Estimates from a network trained on simulations for known or invented materials (not calculations).

| Compound | Space group | Method | Remark | Estimated gap slope with log volume [eV] |
|---|---|---|---|---|
| barium rubidium tin selenide (BaRb2SnSe4) | Imma | ML-r2SCAN+rVV10 | - | -0.9 |
| TlMnSb3S6 | P31c | ML-r2SCAN | - | 2.4 |
| potassium lanthanum selenide (KLaSe2) | R-3m | ML-r2SCAN+rVV10 | - | 2.0 |
| Nd3(TeO6)(BO3) | P63 | ML-r2SCAN | 4f levels left out | -4.1 |
| PBiTe | P-1 | ML-r2SCAN | - | 3.0 |
| Pd3Cr6Se16S8 | P-1 | ML-r2SCAN+rVV10 | - | 2.4 |
| barium iron sulfide (Ba2Fe2S5) | C2/m | ML-r2SCAN | - | 1.6 |
| stibiocolumbite (NbSbO4) | - | ML-r2SCAN | - | 0.9 |
| nickel palladium sulfide (NiPd3S4) | P4_2/m | ML-r2SCAN | - | -0.8 |
| YNdNa2Si4O12 | C2/c | ML-r2SCAN | 4f levels left out | -4.7 |
| lithium zinc fluoride (LiZnF3) | Cmcm | ML-r2SCAN | - | -2.7 |
| Eu7Na8GeP8S32 | I4_1/acd | ML-r2SCAN | - | 0.5 |